Predictions of a model fitted to DFT for real and hypothetical materials.

crystal  space group  functional  result
Ta(110) contact to single-layer arsenene  -  ML-r2SCAN+rVV10  unrelaxed work of separation W_sep 3.23 J m⁻²
Sc₄Mo₅C₉  C2/m  ML-r²SCAN  shear modulus G 159 GPa